Estimates from a network trained on simulations for possibly hypothetical materials.

ML-DFT-r2SCAN gives Nb3Ag on amorphous HfO2 (remark: a learned potential made the glass; this method failed a lab check) a WF_eff of 3.76 eV.
ML-DFT-r2SCAN gives glassy Si0.77B0.23O0.96N0.62 (remark: a learned potential made the glass) a static relative permittivity of 5.09.
ML-r2SCAN+rVV10 with HSE06 band edges predicts that CuZn(110) on Na2O(110) (antifluorite structure) has a Φ_Bn of 0.77 eV.
ML-r2SCAN+rVV10 with HSE06 band edges gives a tetragonal Cu2HgGeS4 (001)/scheelite-type ZrGeO4 (001) junction a band offset VBM(Cu2HgGeS4) − VBM(ZrGeO4) of 3.74 eV.